formula & symmetry & method & ε_0 − ε_∞ \\
\hline
monoclinic PtSnS & P2_1/c & ML-r²SCAN & 6.6 \\
BeS & P63mc & ML-r²SCAN & 2.03 \\
Pm3MnGaS7 & P63 & ML-r2SCAN and HSE06 & 10.1 \\
trigonal CaMn2P2 & P-3m1 & ML-r2SCAN and PBEsol+U & 5.1 \\
SrRu2O6 & P-31m & ML-PBEsol+U & 10.9 \\
cubic BaBi2O4 & Fd-3m & ML-r²SCAN & 24.9 \\
CuBiO2 & Pnma & ML-r2SCAN and HSE06 & 17.3 \\
triclinic GeSb2 & P1 & ML-r2SCAN and r2SCAN+rVV10 & 1.12 \\
monoclinic Ce2ICl5 & Pm & ML-r2SCAN+U+rVV10 and HSE06 & 7.5 \\
rhombohedral FeGaRh2O6 & R3 & ML-r2SCAN+U and HSE06 & 7.3 \\
tetragonal Be2BPN4 & I-42m & ML-r²SCAN & 3.78 \\
rhombohedral BiAg3Te3 & R-3 & ML-r²SCAN & 26.1 \\
orthorhombic TlP4O10 & Amm2 & ML-r2SCAN+U and HSE06 & 4.7 \\
orthorhombic Be3ZnCd2S6 & Fdd2 & ML-r²SCAN & 3.38 \\
ScNi3Ag4F21 & Pmm2 & ML-r2SCAN+U and HSE06 & 2.70 \\
monoclinic ZrCrO4 & C2/m & ML-r2SCAN+U and HSE06 & 20.8 \\
LiHfPtAl & F-43m & ML-r2SCAN and r2SCAN+rVV10 & 8.4 \\
rhombohedral La3WO6 & R-3 & ML-r2SCAN+U and HSE06 & 11.1 \\
monoclinic PdN2C2 & C2/m & ML-r2SCAN and r2SCAN+rVV10 & 0.67 \\
GdBS3 & Pna21 & ML-r²SCAN & 7.3 \\
monoclinic CaHo2VO6 & P2_1/c & ML-PBEsol+U & 20.9 \\
monoclinic C14H14IMnO6 & P2_1 & ML-r2SCAN+rVV10 and HSE06 & 1.01 \\
Zn2SnGeP4 & I-4 & ML-r²SCAN & 1.96 \\
cubic TiRuTe & F-43m & ML-r²SCAN & 12.0 \\
orthorhombic KNiPO4 & Pna2_1 & ML-r2SCAN+U and HSE06 & 3.62 \\
orthorhombic CsYMgSe3 & Cmcm & ML-r2SCAN+rVV10 and PBEsol & 5.3 \\
BaCaNb2O7 & Pnma & ML-r²SCAN & 69 \\
monoclinic V8Si3CO28 & P2_1 & ML-r²SCAN & 6.6 \\
monoclinic Sr2IrWO6 & C2/m & ML-r2SCAN+U and HSE06 & 12.3 \\
orthorhombic HfW2O6 & Pbcn & ML-PBEsol+U & 14.2 \\
triclinic CuSnF6 & P-1 & ML-r2SCAN and HSE06 & 3.15 \\
cubic TiRhP & F-43m & ML-r²SCAN & 8.6 \\